Estimated by a model fitted to DFT

- LaMg3(111) (Fm-3m) deposited on MoSi2(110) (I4/mmm): ML-predicted r2SCAN+rVV10 work of separation 2.42 J/m²
- P63/mmc Nb2AlC(0001) on Pm-3m Sr3SnO(100): ML-predicted r2SCAN+rVV10 work of separation 2.34 J/m²
- K2PtS2(001) (Immm) deposited on MgTe(10-10) (P6_3mc): ML-predicted r2SCAN+rVV10 work of separation 0.26 J/m²
- Bi2Ru2O7(110) (Fd-3m) deposited on Ni3Se2(11-20) (R32): ML-predicted r2SCAN+rVV10 work of separation 2.33 J/m²
- Fm-3m Au(110) on P63/mmc Zr(0001): ML-predicted r2SCAN+rVV10 work of separation 3.98 J/m²
- Be(0001) (P6_3/mmc) deposited on ZnGa2O4(111) (Fd-3m): ML-predicted r2SCAN+rVV10 (remark: this method failed a lab check: work of separation) work of separation 2.53 J/m²
- Rh2P(100) (Fm-3m) deposited on SrPd5(0001) (P6/mmm): ML-predicted r2SCAN+rVV10 work of separation 3.53 J/m²
- CuAu(001) (P4/mmm) deposited on GaF3(11-20) (R-3c): ML-predicted r2SCAN+rVV10 (remark: this method failed a lab check: work of separation) work of separation 0.95 J/m²
- RbIO3(11-20) (R3m) deposited on Bi2Al4O9(010) (Pbam): ML-predicted r2SCAN+rVV10 work of separation 0.25 J/m²
- Al(110) (Fm-3m) deposited on Pd(110) (Fm-3m): ML-predicted r2SCAN+rVV10 work of separation 5.9 J/m²
- AlGaN2(010) (Pmc2_1) [wurtzite (10-10)] deposited on Sr2Si(001) (Pnma): ML-predicted r2SCAN+rVV10 work of separation 1.39 J/m²
- FeSn(20-21) (P6/mmm) deposited on HoTl(100) (Pm-3m): ML-predicted r2SCAN+rVV10 work of separation 2.61 J/m²
- TbHg(100) (Pm-3m) deposited on IrO2(110) (P4_2/mnm): ML-predicted r2SCAN+rVV10 work of separation 5.76 J/m²
- Ti3InN(111) (Pm-3m) deposited on SrMg(111) (Pm-3m): ML-predicted r2SCAN+rVV10 work of separation 2.02 J/m²
- HfSi2(010) (Cmcm) deposited on CdSe(11-20) (P6_3mc): ML-predicted r2SCAN+rVV10 (remark: this method failed a lab check: work of separation) work of separation 1.55 J/m²
- Ru(10-10) (P6_3/mmc) deposited on ZnAs(001) (Pbca): ML-predicted r2SCAN+rVV10 (remark: this method failed a lab check: work of separation) work of separation 2.94 J/m²
- HoHg(110) (Pm-3m) deposited on Ni(100) (Fm-3m): ML-predicted r2SCAN+rVV10 work of separation 3.27 J/m²
- NaInS2(10-14) (R-3m) deposited on Si3N4(10-10) (P31c): ML-predicted r2SCAN+rVV10 work of separation 1.27 J/m²
- NbRu(110) (P4/mmm) deposited on Ba2HfS4(001) (I4/mmm): ML-predicted r2SCAN+rVV10 (remark: this method failed a lab check: work of separation) work of separation 1.53 J/m²
- PdSi(011) (Pnma) deposited on Au(100) (Fm-3m): ML-predicted r2SCAN+rVV10 work of separation 2.47 J/m²
- NdCd(100) (Pm-3m) deposited on ZrNi3(10-10) (P6_3/mmc): ML-predicted r2SCAN+rVV10 work of separation 3.38 J/m²
- Ta(100) (Im-3m) deposited on TiO2(100) (P4_2/mnm): ML-predicted r2SCAN+rVV10 (remark: this method failed a lab check: work of separation) work of separation 2.49 J/m²
- Fm-3m TiC(100) on Cmce CoGe2(111): ML-predicted r2SCAN+rVV10 work of separation 1.75 J/m²
- Al(111) (Fm-3m) deposited on Na2Te(110) (Fm-3m): ML-predicted r2SCAN+rVV10 (remark: this method failed a lab check: work of separation) work of separation 0.48 J/m²
- BiTi8O7(010) (Cmmm) deposited on YCo5(10-10) (P6/mmm): ML-predicted r2SCAN+rVV10 work of separation 2.75 J/m²
- TaC(001) covered by Ba(110): ML-predicted r2SCAN+rVV10 (remark: this method has passed no lab check, and failed one on pairs that react) work of separation 1.35 J/m²
- TmIn3(100) (Pm-3m) deposited on Ca(100) (Fm-3m): ML-predicted r2SCAN+rVV10 work of separation 1.64 J/m²
- P4/mbm Mo3B2(100) on F-43m HfPdSn(100): ML-predicted r2SCAN+rVV10 (remark: this method failed a lab check: work of separation) work of separation 4.3 J/m²
- P63mc CdBr2(0001) [4H polytype] on C2/c ZnSiO3(100): ML-predicted r2SCAN+rVV10 work of separation 0.33 J/m²
- Pt2Si(112) (I4/mmm) deposited on In(001) (I4/mmm): ML-predicted r2SCAN+rVV10 work of separation 2.29 J/m²
- P42/n Hf3Ge(100) on Pm-3m TiRe(110): ML-predicted r2SCAN+rVV10 work of separation 4.15 J/m²
- Cr5B3(001) (I4/mcm) deposited on GaP(100) (F-43m): ML-predicted r2SCAN+rVV10 (remark: this method failed a lab check: work of separation) work of separation 4.03 J/m²